Rough figures, taken from calculations and perturbed at random.

According to approximate r2SCAN, the E_seg (from bulk Ge) for the Cl interstitial at the interface between GaAs and the Ge(001) substrate (1.55×10¹⁴ cm⁻²) (remark: another sort of site lies lower) equals -0.2 eV.
For B in place of Al, Ga or In at the interface of In0.5Al0.5As on In0.5Ga0.5As(001) (1.44×10¹⁴ per cm²), approximate HSE06 gives the substitutional impurity energy on the aluminum site in the bulk region of In0.5Al0.5As, referenced to the principal interface site as 0.01 eV.
When monolayer WTe2 stacked on monolayer HfS2 (remark: unreliable, as it has next to no gap) is treated with approximate r2SCAN+rVV10 with HSE06 band edges, the conduction band step from the bottom layer to the top layer is 1.6 eV.
The approximate r2SCAN+rVV10 with HSE06 band edges result for the conduction band step from the substrate to the film of trigonal Nd2O2Se(01-11) deposited on orthorhombic AlInN2(100) [wurtzite (11-20)] (remark: 4f levels left out) is about 1.00 eV.
Note on orthorhombic CaCl2(100) deposited on trigonal Ag2BaS2(10-11): work of interfacial separation with approximate r2SCAN+rVV10 is about 0.2 J/m2.
[approximate r2SCAN] The E_rel of the interface interstitial vs. the main interface site for N in place of Ge or Si at the interface of Si0.75Ge0.25 on Si(001) (1.69×10¹⁴ per cm²) (remark: another sort of site lies lower; the alloy is an ordered stand-in; a nearly equal site gives another shift) is about -0.3 eV.
In approximate r2SCAN+rVV10, the work of interfacial separation associated with monoclinic SrNb2O6(010) deposited on cubic Ge(110) is 0.89 J/m2.
Within approximate r2SCAN (Ansatz, on VASP's structure, k points: 4, spin orbit: False), the energy change on segregation from the bulk for substitutional In on Si site 1 (1 Ge and 3 Si neighbors) in layer 2 of the a-Ti0.33(Si,Ge)0.67/Si0.5Ge0.5 interface (sample 4) comes to about -0.9 eV.
This section concerns monolayer ZrSe2 stacked on monolayer Mo0.5W0.5Te2 (remark: unreliable, as it has next to no gap; this method failed a lab check: barrier for holes), whose valence band step from the top layer to the bottom layer in approximate r2SCAN+rVV10 with HSE06 band edges is 1.09 eV.
Our approximate r2SCAN estimate of the grain boundary segregation free energy for Nb in Ta at 900 K is -0.2 eV.
Within approximate HSE06, the pairing energy for EF = Ev + Eg/2 (> 0 is attractive) for La on Hf's site next to a vacancy of O in HfO2 (Pca21) comes to about 1.37 eV.
